Estimates, from a fitted model

For each compound: ML-estimated thermal conductivity κ [W/(m K)]; ML-estimated Debye temperature [kelvin]; ML-estimated volume per atom [Å³]
I-42d Cu0.45Ag0.5In0.94Al0.06Te2, 1.44 175 31.1
As4MnSe7, 1.51 185 24.5
NbCu3Se0.33S3.67, 3.11 289 20.4
Br1 O7 Sc1 Si3, 3.36 444 15.26
K0.6Cs0.4CaF3, 2.22 372 17.29
Dy1 K1 O2, 5.1 395 16.14
Nd1 O14 Sc1 Si4 Y1 Yb1, 3.40 532 12.69
Gd3 K7 O30 S6 Te2, 1.19 310 14.84